1. a-TeHfOx (Te:Hf = 66:34): ML-r2SCAN with HSE06's shift (remark: a learned potential made the glass; this method failed a lab check) estimated Tauc gap 3.8 eV
2. Ra2SiSe4 [Ama2, no. 40]: ML-r2SCAN+rVV10 (remark: without LO-TO splitting) highest zone-center phonon frequency 413 cm-1